# Estimates from a network trained on simulations for materials that may not exist (not calculations)

ZnCaO2 in P3121, #152, lead on the zinc site (Pb(Zn)) by ML-DD-RSH-CAM (remark: further charges may be stable) => E(1+/0) - E_VBM 3.69 eV